{"compound": "amorphous Ga31Sb11Se34Te24", "method": "ML-r²SCAN+D3", "remark": "a learned potential made the glass", "predicted Eg excluding tail states [eV]": 1.56}
{"compound": "amorphous As41Sb6Te40Se13", "method": "ML-hybrid DFT (HSE06)", "remark": "a learned potential made the glass", "predicted Eg excluding tail states [eV]": 1.46}
{"compound": "amorphous Ta71Si22Y7 oxide", "method": "ML-hybrid DFT (HSE06)", "remark": "a learned potential made the glass", "predicted band gap including tail states [eV]": 4.77}
{"compound": "a-Si15.1Ta10.2Y9.9O53.1N11.7", "method": "ML-DFT (r2SCAN)", "remark": "a learned potential made the glass", "predicted band gap including tail states [eV]": 3.17}
{"compound": "a-Al19.8Si9.5Y5.3La3.4O61.9", "method": "ML-hybrid DFT (HSE06)", "remark": "a learned potential made the glass", "predicted band gap including tail states [eV]": 5.53}
{"compound": "amorphous Si79Sc13Al8 oxynitride with 27% N", "method": "ML-hybrid DFT (HSE06)", "remark": "a learned potential made the glass", "predicted band gap including tail states [eV]": 4.42}
{"compound": "a-Si27.2Sc12.2O36.4N24.2", "method": "ML-DFT (r2SCAN)", "remark": "a learned potential made the glass", "predicted band gap including tail states [eV]": 3.08}
{"compound": "amorphous Si68La20Y12 oxide", "method": "ML-hybrid DFT (HSE06)", "remark": "a learned potential made the glass", "predicted band gap including tail states [eV]": 5.84}